crystalline Nb3HfN4/HfSiO4, with 7 interfacial O atoms per nm²
functional: ML-DFT (r2SCAN)
remark: a learned potential made the glass
unrelaxed work of separation: 2.9 J/m²

Ni4Sb3Te5 in R3
functional: ML-DFT (r2SCAN)
energy of formation: -0.2 eV/atom